Learned estimates of DFT results for possibly hypothetical materials (not first-principles results):

We ran ML-r2SCAN+rVV10 on SrCaTe2 (R-3m) and found that its hole mass is 0.60 m₀.
We ran ML-r2SCAN with HSE06 band edges on the diamond(111)/ScPd₂Ga interface (remark: this method failed a lab check) and found that its n-type SBH is 4.15 eV.
When monoclinic Ga₇AsSe₂₀ (Cm, No. 8) is calculated with ML-HSEsol, the ε∞ is 8.3.
When the LaAlO₃/NaNb₀.₇₅Sb₀.₂₅O₃ heterojunction (substrate: LaAlO₃(001)) is calculated with an ML model of a dielectric-dependent hybrid + spin-orbit coupling (remark: this method failed a lab check), the ΔEc (NaNb₀.₇₅Sb₀.₂₅O₃ relative to LaAlO₃) is -1.92 eV.
When orthorhombic Y₂In₉Ni₁₂ (Imm2, No. 44) is calculated with ML-r2SCAN, quasi-harmonic to first order, the mean linear thermal expansion coefficient at 300 K from r2SCAN is 13.7 ×10⁻⁶ K⁻¹.
When orthorhombic Sc₃SbS₂ (Immm, No. 71) is calculated with ML-r2SCAN+rVV10, the shear modulus is 55 GPa.
When the (311) surface of SrAu4Sb (F-43m) is calculated with ML-r2SCAN, the surface energy γ is 0.63 J/m2.
We ran ML-r2SCAN+rVV10 on orthorhombic K₂NaLi₂TlI₆ (Ima2, No. 46) and found that its hole mass is 1.55 m₀.
When tetragonal Ag₁₅InAl₄ (P4/mmm, No. 123) is calculated with ML-r2SCAN, the shear modulus is 27.2 GPa.
We ran ML-r2SCAN on the (112) surface of AgInS2 (P-4m2) and found that its IP is 5.93 eV.
We ran ML-r2SCAN on the (10-10) surface of Y2MgHf3 (P-3m1) and found that its work function φ is 3.25 eV.
We ran ML-HSE06 on amorphous As29Sb29Ge25Te17 (remark: a learned potential made the glass) and found that its predicted gap without tail states is 1.29 eV.
We ran ML-r2SCAN+D3 on amorphous As41Ge16Se27Te16 (remark: a learned potential made the glass) and found that its formation energy per atom is 0.02 eV atom⁻¹.
When the (0001) rhombohedral La₈Ge₃PTe₄ surface (R3̄m, No. 166) is calculated with ML-r2SCAN+rVV10, the work function φ is 4.33 eV.
When amorphous Ti48Al35La17 oxide is calculated with ML-r2SCAN+rVV10 (remark: a learned potential made the glass), the modulus of elasticity is 119 GPa.
We ran ML-r2SCAN+rVV10 on monoclinic Mg₆Si₂SnSe₁₂ (Cc, No. 9) (temperature: 300) and found that its κL (avg., isotopically pure, 300 K, r2SCAN-BTE) is 1.32 W/mK.